Learned estimates of DFT results for possibly hypothetical materials:

ML-HSE06 hybrid DFT gives orthorhombic Cd16Si21Ir9PdS16 (space group #44) a predicted electronic band gap of 0.10 eV.

ML-HSE06 hybrid DFT gives monoclinic Sr6Pb12(OH)4S15Cl2 (space group #8) a predicted electronic band gap of 1.81 eV.

ML-HSE06 hybrid DFT predicts that rhombohedral YSbSe3 (space group #160) has a predicted electronic band gap of 1.25 eV.

ML-HSE06 hybrid DFT gives hexagonal AlCdBr3Cl (space group #176) a predicted electronic band gap of 3.57 eV.

ML-DD-r²SCANH with spin-orbit coupling gives orthorhombic Mg2NbS3 (space group #44) a predicted electronic band gap of 0.91 eV.

ML-HSE06 hybrid DFT gives monoclinic Ba5CeCdSe6S8 (space group #4) a predicted electronic band gap of 1.38 eV.

ML-HSE06 hybrid DFT gives CsSmO2 (space group R-3m) (remark: 4f levels left out) a predicted electronic band gap of 4.17 eV.

ML-HSE06 with spin-orbit coupling gives trigonal Ge2AlAsS2 (space group #156) a predicted electronic band gap of 1.09 eV.

ML-HSE06 hybrid DFT gives hexagonal AgAsO3NH3 (space group #173) a predicted electronic band gap of 3.44 eV.

ML-HSE06 hybrid DFT gives orthorhombic BaSbO(BO3) (space group #62) a predicted electronic band gap of 4.80 eV.

ML-HSE06 hybrid DFT gives Zn2SiAs5 (space group I-42m) a predicted electronic band gap of 0.00 eV.

ML-HSE06 hybrid DFT gives tetragonal TiNi5S (space group #123) a predicted electronic band gap of 0.00 eV.

ML-HSE06 hybrid DFT gives monoclinic ordered Sr0.5Ca1.5Ga (space group #8) a predicted electronic band gap of 0.00 eV.

ML-DD-RSH-CAM with spin-orbit coupling predicts that Mg2Ga3Se5S (space group Cmcm) has a predicted electronic band gap of 2.07 eV.

ML-HSE06 hybrid DFT gives tetragonal BaCa2MnPHF4 (space group #129) a predicted electronic band gap of 1.78 eV.

ML-evGW0 gives tetragonal ordered Li3Sb0.5As0.5 (space group #141) a predicted electronic band gap of 1.89 eV.

ML-HSE06 hybrid DFT predicts that WPO5 (space group P212121) has a predicted electronic band gap of 0.91 eV.

ML-HSE06 hybrid DFT gives NaZnF6 (space group P-1) a predicted electronic band gap of 1.87 eV.

ML-HSE06 hybrid DFT gives tetragonal CsLa2AgS4 (space group #114) a predicted electronic band gap of 2.51 eV.

ML-GW (G0W0@r²SCAN) predicts that rhombohedral CdAlBiTe (space group #160) has a predicted electronic band gap of 0.67 eV.

ML-HSE06 hybrid DFT gives Cu2MnHfS4 (space group Pm) a predicted electronic band gap of 1.60 eV.

ML-HSE06 hybrid DFT predicts that tetragonal TiNi2Sn2 (space group #129) has a predicted electronic band gap of 0.00 eV.

ML-HSE06 hybrid DFT gives Cs7K2PuMn3Cl18 (space group P312) a predicted electronic band gap of 3.04 eV.

ML-HSE06 hybrid DFT gives monoclinic MgTi3O8 (space group #11) a predicted electronic band gap of 3.30 eV.